CdAsSiO5 (space group Imm2) by ML-r2SCAN+U -> 12 component of the elastic stiffness tensor in Voigt notation 56 GPa
Rh4PtIn (space group P4/m) by ML-r²SCAN -> 12 component of the elastic stiffness tensor in Voigt notation 185 GPa